Compound; Symmetry; Case; Functional; Defect formation energy E_form of a closely spaced antisite pair [eV]
Ca₆HfO₈; Fm3̄m, cubic; single Ca ↔ Hf site swap, charge: 0; ML-r2SCAN meta-GGA; 2.17
ordered W₀.₅Mo₀.₅Re; Fm3̄m, cubic; single W ↔ Re site swap, charge: 0; ML-r2SCAN meta-GGA; -0.26
Na₂FeF₅; C2/c, monoclinic; single Fe ↔ Na site swap, charge: 0; ML-r²SCAN+U; 1.56
NiRh₇; Fm3̄m, cubic; single Rh ↔ Ni site swap, charge: 0; ML-r2SCAN meta-GGA; -0.04
LaAu₃Zn₅; P4/mmm, tetragonal; single Au ↔ Zn site swap, charge: 0; ML-r2SCAN meta-GGA; 0.10
GdBi3O6; P2/c; Gd and Bi on each other's sites, charge: 0; ML-r2SCAN meta-GGA; 0.34
SrGa₄O₇; C2/c, monoclinic; single Sr ↔ Ga site swap, charge: 0; ML-r2SCAN meta-GGA; 3.41
LaZn₃Ga₇Ge₃N₁₄; Cc, monoclinic; single Zn ↔ Ge site swap, charge: 0; ML-r2SCAN meta-GGA; 0.98
ErPS; Pnma; P and S on each other's sites, charge: 0; ML-r2SCAN meta-GGA; 2.80
Fe4OS3; P-43m; O and S on each other's sites, charge: 0; ML-r2SCAN meta-GGA; 0.72
Cr₃Mg₂Al; P4/mmm, tetragonal; single Al ↔ Mg site swap, charge: 0; ML-r2SCAN meta-GGA; 0.18
PtLi₃; Pm3̄m, cubic; single Li ↔ Pt site swap, charge: 0; ML-r2SCAN meta-GGA; 1.47
Cu₃P; Pmmn, orthorhombic; single Cu ↔ P site swap, charge: 0; ML-r2SCAN meta-GGA; 1.27
Hf3Ga2C; P4132; Ga and Hf on each other's sites, charge: 0; ML-r2SCAN meta-GGA; 3.24
Cd₃SiO; Pnma, orthorhombic; single Cd ↔ Si site swap, charge: 0; ML-r2SCAN meta-GGA; 1.15
Fe₂Pd₃Pt; Cmmm, orthorhombic; single Pt ↔ Pd site swap, charge: 0; ML-r2SCAN meta-GGA; 0.10
Rb₆InP₃; P1, triclinic; single Rb ↔ In site swap, charge: 0; ML-r²SCAN+rVV10; 1.47
Si₂Ag₆Sb₂PdS₁₂; P1, triclinic; single Ag ↔ Pd site swap, charge: 0; ML-r2SCAN meta-GGA; 0.14
Zn₄Cu₅Ag₅Pt₆; R3̄m, rhombohedral; single Ag ↔ Pt site swap, charge: 0; ML-r2SCAN meta-GGA; -0.17
Pd₃In; P6₃/mmc, hexagonal; single Pd ↔ In site swap, charge: 0; ML-r2SCAN meta-GGA; 1.38
Pd₃N₄; P1, triclinic; single N ↔ Pd site swap, charge: 0; ML-r2SCAN meta-GGA; 3.49
Sc₃MnNb₃Ge₂; P6̄2m, hexagonal; single Nb ↔ Ge site swap, charge: 0; ML-r2SCAN meta-GGA; 1.50
IrGa; P6₃/mmc, hexagonal; single Ir ↔ Ga site swap, charge: 0; ML-r2SCAN meta-GGA; 2.16
V₃RuO₇; Cmc2₁, orthorhombic; single V ↔ Ru site swap, charge: 0; ML-r2SCAN meta-GGA; 0.31